Estimated by a model fitted to DFT

We ran estimated r2SCAN+rVV10 on Cmcm LaRh(010) on I4/mmm VNi3(101) and found that its interface separation energy is 3.06 J m⁻².
We ran estimated r2SCAN+rVV10 on a WSi₂(101) [I4/mmm]/ZrSiSe(001) [P4/nmm] stack and found that its interface separation energy is 0.48 J m⁻².
We ran estimated r2SCAN+rVV10 on Fm-3m HfN(100) on I222 Ag2BaSnS4(001) (remark: this method failed a lab check: work of separation) and found that its interface separation energy is 1.59 J m⁻².
When a BaCl₂(001) [Pnma]/BaAl₂O₄(0001) [P6₃22] stack is calculated with estimated r2SCAN+rVV10, the interface separation energy is 1.09 J m⁻².
We ran estimated r2SCAN+rVV10 on Fm-3m GdSb(100) on I4/m Ba2CaWO6(110) (remark: this method failed a lab check: work of separation) and found that its interface separation energy is 1.36 J m⁻².
We ran estimated r2SCAN+rVV10 on Fm-3m Li3Sb(110) on R-3m NaRhO2(0001) and found that its interface separation energy is 0.73 J m⁻².
When I4/mcm Ba3TiS5(001) on F-43m InAs(100) is calculated with estimated r2SCAN+rVV10, the interface separation energy is 0.92 J m⁻².
When a Nb₅Se₄(110) [I4/m]/SrTl(110) [Pm-3m] stack is calculated with estimated r2SCAN+rVV10, the interface separation energy is 1.13 J m⁻².
When Mg(0001) on AlPO₄(10−12) (berlinite structure) is calculated with estimated r2SCAN+rVV10 (remark: this method failed a lab check: a work of adhesion's change between two substrates), the work of interfacial separation per unit area is 0.69 J m⁻².
We ran estimated r2SCAN+rVV10 on a ScB₂(11-20) [P6/mmm]/Co₂Si(001) [Pnma] stack and found that its interface separation energy is 3.77 J m⁻².
When a Ti₃Se₄(10-10) [P6₃/m]/PtTe(0001) [R-3m] stack is calculated with estimated r2SCAN+rVV10, the interface separation energy is 1.06 J m⁻².
We ran estimated r2SCAN+rVV10 on a MgBe₂N₂(0001) [P-3m1]/AuI(001) [P4₂/ncm] stack and found that its interface separation energy is 0.25 J m⁻².
When a BiTi₈O₇(010) [Cmmm]/LiRhO₂(0001) [R-3m] stack is calculated with estimated r2SCAN+rVV10 (remark: this method failed a lab check: work of separation), the interface separation energy is 0.77 J m⁻².
When a Cu₃Au(110) [Pm-3m]/SrNb₂O₆(010) [P2₁/c] stack is calculated with estimated r2SCAN+rVV10 (remark: this method failed a lab check: work of separation), the interface separation energy is 1.02 J m⁻².
We ran estimated r2SCAN+rVV10 on a W₅Si₃(100) [I4/mcm]/TiGa₃(101) [I4/mmm] stack and found that its interface separation energy is 2.86 J m⁻².
When a MgAu(110) [Pm-3m]/IrO₂(101) [P4₂/mnm] stack is calculated with estimated r2SCAN+rVV10, the interface separation energy is 2.6 J m⁻².